Predictions of a model fitted to DFT for possibly hypothetical materials (not calculations).

ML-r2SCAN+rVV10 with HSE06 band edges run on monoclinic V₂O₅(001) contacted by fcc Cu(111) (remark: this method failed a lab check) finished: ΦBn = 0.32 eV
ML-r2SCAN+rVV10 with HSE06 band edges run on Pm-3m FeCo(110) on P4/nmm CaHI(001) (remark: this method failed a lab check) finished: ΦBn = 1.03 eV